Estimated by a model fitted to DFT

When Mo at a site normally held by Al in the first coordination shell of the Y-on-Al substitution in θ-Al2O3 is calculated with ML-HSE06 (remark: shallow levels aren't counted), the energy of the 0/-1 transition above the valence band top is 5.61 eV.
We ran surrogate HSE06 on an empty Zr lattice site with N occupying one O site as its nearest neighbour in HfZrO4 (space group Pc) (an ordered alloy) (remark: shallow levels aren't counted) and found that its transition level below conduction band (-3/-5) is 2.55 eV.